Predictions of a model fitted to DFT

We ran ML-r²SCAN+rVV10 shifted to the HSE06 gap on Zn<sub>2</sub>KRbAsN (#156) and found that its index of refraction at 589 nm for light polarized perpendicular to the c-axis is 3.1.
We ran ML-r²SCAN shifted to the HSE06 gap on Y<sub>2</sub>O<sub>6</sub>Se (#142) and found that its index of refraction at 589 nm for light polarized perpendicular to the c-axis is 1.9.
We ran ML-r²SCAN shifted to the HSE06 gap on RbCu (I41/acd) and found that its index of refraction at 589 nm for light polarized perpendicular to the c-axis is 3.0.
When FrAtCl<sub>2</sub> (#166) is calculated with ML-r²SCAN shifted to the HSE06 gap+SOC, the index of refraction at 589 nm for light polarized perpendicular to the c-axis is 1.7.
We ran ML-r²SCAN shifted to the HSE06 gap on CaCu2O4 (I41/a) and found that its index of refraction at 589 nm for light polarized perpendicular to the c-axis is 3.0.
We ran ML-r²SCAN+rVV10 shifted to the HSE06 gap on PtCd<sub>2</sub>Rb<sub>3</sub>Cl<sub>9</sub> (#164) and found that its index of refraction at 589 nm for light polarized perpendicular to the c-axis is 1.9.
When C<sub>8</sub>H<sub>24</sub>F<sub>6</sub>Bi<sub>2</sub>Tc (#148) is calculated with ML-r²SCAN+rVV10 shifted to the HSE06 gap, the index of refraction at 589 nm for light polarized perpendicular to the c-axis is 1.7.
When LiSr<sub>3</sub>InP<sub>3</sub>O<sub>12</sub>F (#147) is calculated with ML-r²SCAN shifted to the HSE06 gap, the index of refraction at 589 nm for light polarized perpendicular to the c-axis is 1.6.
We ran ML-r²SCAN shifted to the HSE06 gap on Zn<sub>4</sub>Ti<sub>3</sub>Mg<sub>2</sub>N<sub>6</sub>F<sub>6</sub> (#166) and found that its index of refraction at 589 nm for light polarized perpendicular to the c-axis is 2.6.
When In<sub>7</sub>Tb<sub>21</sub>RbFrS<sub>43</sub> (#90) is calculated with ML-r²SCAN+rVV10 shifted to the HSE06 gap, the index of refraction at 589 nm for light polarized perpendicular to the c-axis is 2.6.
When Bi2NiPdO6 (R3) is calculated with ML-r²SCAN+U shifted to the HSE06 gap, the index of refraction at 589 nm for light polarized perpendicular to the c-axis is 3.4.
When PaRb<sub>2</sub>Br<sub>2</sub>Cl<sub>4</sub> (#187) is calculated with ML-r²SCAN+rVV10 shifted to the HSE06 gap, the index of refraction at 589 nm for light polarized perpendicular to the c-axis is 1.7.
When TlCoF<sub>6</sub> (#190) is calculated with ML-r²SCAN+U shifted to the HSE06 gap, the index of refraction at 589 nm for light polarized perpendicular to the c-axis is 1.7.
When NpBaCsS<sub>4</sub> (#107) is calculated with ML-r²SCAN shifted to the HSE06 gap, the index of refraction at 589 nm for light polarized perpendicular to the c-axis is 2.7.
When GaZn<sub>2</sub>AgS<sub>4</sub> (#121) is calculated with ML-r²SCAN shifted to the HSE06 gap, the index of refraction at 589 nm for light polarized perpendicular to the c-axis is 2.5.
We ran ML-r²SCAN+rVV10 shifted to the HSE06 gap on AlMg<sub>2</sub>AgSe<sub>4</sub> (#121) and found that its index of refraction at 589 nm for light polarized perpendicular to the c-axis is 2.4.
When Fe<sub>3</sub>Rb<sub>5</sub>O<sub>6</sub> (#122) is calculated with ML-r²SCAN+U shifted to the HSE06 gap, the index of refraction at 589 nm for light polarized perpendicular to the c-axis is 1.9.
When Bi<sub>2</sub>CaSe<sub>4</sub> (#166) is calculated with ML-r²SCAN+rVV10 shifted to the HSE06 gap, the index of refraction at 589 nm for light polarized perpendicular to the c-axis is 4.2.
We ran ML-r²SCAN+U shifted to the HSE06 gap on Sn<sub>3</sub>Ba<sub>4</sub>O<sub>8</sub>Cl<sub>2</sub> (#139) and found that its index of refraction at 589 nm for light polarized perpendicular to the c-axis is 2.2.
When FePu<sub>3</sub>O<sub>9</sub> (#173) is calculated with ML-r²SCAN shifted to the HSE06 gap, the index of refraction at 589 nm for light polarized perpendicular to the c-axis is 2.8.
When InNaH<sub>2</sub> (#160) is calculated with ML-r²SCAN+rVV10 shifted to the HSE06 gap, the index of refraction at 589 nm for light polarized perpendicular to the c-axis is 3.0.
We ran ML-r²SCAN+U shifted to the HSE06 gap on YGaIrO6 (P-31c) and found that its index of refraction at 589 nm for light polarized perpendicular to the c-axis is 3.6.
We ran ML-r²SCAN shifted to the HSE06 gap on ZrSrF<sub>6</sub> (#166) and found that its index of refraction at 589 nm for light polarized perpendicular to the c-axis is 1.5.
We ran ML-r²SCAN+U shifted to the HSE06 gap on MnBi<sub>2</sub>GeO<sub>6</sub> (#146) and found that its index of refraction at 589 nm for light polarized perpendicular to the c-axis is 2.4.